Surrogate-model predictions

Q: What does estimated r²SCAN+rVV10 give for Ccce AuSn4(010) on Fm-3m AgBr(100) (remark: this method failed a lab check: work of separation)?
A: The work of separation is 0.55 J/m^2.